To the reader: each result here is what a machine-learned model estimates the named functional would give, not a calculation or measurement. Some random noise has been added.

Turning to Cu(001) in contact with Sr-ended cubic perovskite-type SrMoO3(001) across an interface containing 8.9 H atoms per square nanometre (remark: not checked against measurements), the estimated r2SCAN relaxed separation energy per unit area amounts to 0.8 J/m2.
[estimated HSE06] The pair stabilization energy (energy saved by combining two neutral defects into a neutral complex) for the Cd-on-Ga substitution immediately neighbouring one Ta atom in place of a host Ga atom in InGaAs2 (P-4m2) is about 1.29 eV.
Turning to the B_i defect in the first coordination shell of the Bi_Te substitutional defect in ZnTe (F-43m) (remark: all defects neutral), the estimated HSE06 defect-pair binding energy amounts to about 2.5 eV.
The stepwise interstitial binding energy for the Fe_i defect trapped by a vacancy with two Se on neighbouring lattice sites in silicon (remark: all defects neutral), according to estimated HSE06, is about 2.4 eV.
Here the relaxed work of separation for the Ni(001)/delafossite-type PdCoO2(01-12) junction incorporating 13.1 atoms of S per square nanometre (remark: this method has passed no lab check, and failed one on pairs that react) is given by estimated r2SCAN+rVV10 as about 0.8 J/m2.
The short answer is that the estimated HSE06 pair stabilization energy (energy saved by combining two neutral defects into a neutral complex) for the nearest-neighbour pair of an adsorbed Co atom and an adsorbed S atom in monolayer MoS2 is 2.6 eV.
We report the estimated r2SCAN+rVV10 work of separation (relaxed, with the impurity staying on whichever surface gives the lower energy) for a layer of V(110) on a substrate of LaInO3(100) (orthorhombic perovskite structure) with N impurities at 4.3e14 cm⁻² sandwiched between them (remark: this method failed a lab check: a work of adhesion's change between two substrates) as about 3.1 J/m2.
Applied to Re substituting for Si in the first coordination shell of Li on the Ge sublattice in SiGe, ordered as zinc blende (the real alloy is random), estimated HSE06 gives the defect binding energy (pair and separate parts all uncharged, positive means bound) as 2.4 eV.
The estimated HSE06 data give the pairing energy (isolated neutral defects minus neutral pair, positive if bound) for one P atom in place of a host S atom directly beside a single W vacancy in bulk 2H-WS2 as 0.6 eV.
The estimated HSE06 functional places the total binding energy (fully separated minus clustered, neutral charge states throughout) for a dopant-vacancy complex of composition AlSbV in Si at about 3.32 eV.
Estimated HSE06 | a single B atom replacing Mo and the Se monovacancy in adjacent positions in the monolayer MoSe2 lattice | binding energy (drop in energy from two distant neutral defects to one neutral pair) | 2.1 eV
